Rough figures, taken from calculations and perturbed at random

With approximate DFT-HSE06, we obtain for N on C's site next to O on C's site in 3C-SiC in F-43m a transition level above valence band (+3/+2) of 2.01 eV.
Calculations on indium replacing gallium neighboring magnesium replacing gallium (InGa–MgGa) in beta-Ga2O3 in C2/m with approximate DFT-HSE06 yield a transition level above valence band (+1/0) of 1.07 eV.
With approximate DFT-HSE06, we obtain for aluminum replacing zirconium (AlZr) in monoclinic ZrO2 a transition level above valence band (0/-1) of 0.12 eV.
With approximate DFT-HSE06, we obtain for interstitial H next to interstitial H in beta-Si3N4 in P63/m a transition level above valence band (0/-2) of 5.18 eV.
Calculations on scandium replacing hafnium neighboring silicon replacing hafnium (ScHf–SiHf) in ferroelectric orthorhombic HfO2 with approximate DFT-HSE06 yield a transition level above valence band (-2/-3) of 5.76 eV.
With approximate DFT-HSE06, we obtain for zinc replacing aluminum neighboring zirconium replacing aluminum (ZnAl–ZrAl) in α-Al2O3 a transition level above valence band (0/-1) of 6.49 eV.
With approximate DFT-HSE06, we obtain for gallium replacing hafnium neighboring magnesium replacing hafnium (GaHf–MgHf) in HfZrO4 in Pc (long-range-ordered alloy) (remark: the host may rearrange around Ga_Hf–Mg_Hf(+1); the host may rearrange around Ga_Hf–Mg_Hf(0)) a transition level above valence band (+1/0) of 0.99 eV.
With approximate DFT-HSE06, we obtain for a bismuth-vacancy complex (BiSi–VSi) in diamond cubic Si (remark: at or just beyond a band edge in HSE06) a transition level above valence band (-1/-2) of 1.03 eV.
Calculations on phosphorus replacing silicon neighboring titanium replacing hafnium (PSi–TiHf) in zircon-type HfSiO4 with approximate DFT-HSE06 yield a transition level above valence band (-2/-3) of 6.51 eV.
With approximate DFT-HSE06, we obtain for an arsenic–boron divacancy (VAs–VB) in zinc blende BAs (remark: v_As–v_B can rearrange into a lower defect) a transition level above valence band (+1/0) of 0.31 eV.
Calculations on silver replacing zinc neighboring silicon replacing zinc (AgZn–SiZn) in zincite (ZnO) with approximate DFT-HSE06 yield a transition level above valence band (+2/+1) of 0.8 eV.
Calculations on arsenic replacing nitrogen neighboring scandium replacing gallium (AsN–ScGa) in α-GaN with approximate DFT-HSE06 yield a transition level above valence band (+1/0) of 0.45 eV.
With approximate DFT-HSE06, we obtain for silicon replacing indium neighboring zinc replacing indium (SiIn–ZnIn) in cubic In2O3 a transition level above valence band (+1/0) of 1.61 eV.
Calculations on a gallium-on-arsenic antisite neighboring an arsenic vacancy (GaAs–VAs) in zinc blende GaAs in F-43m with approximate DFT-HSE06 (remark: Ga_As–v_As can rearrange into a lower defect) yield a transition level above valence band (+1/0) of 0.65 eV.
With approximate DFT-HSE06, we obtain for a tin vacancy neighboring the hydrogen interstitial (V_Sn–H_i) in tetragonal rutile SnO2 (remark: v_Sn–H_i can rearrange into a lower defect) a transition level above valence band (-2/-3) of 1.98 eV.
With approximate DFT-HSE06, we obtain for fluorine replacing oxygen neighboring a silicon vacancy (FO–VSi) in low quartz (SiO2) a transition level above valence band (-1/-2) of 4.65 eV.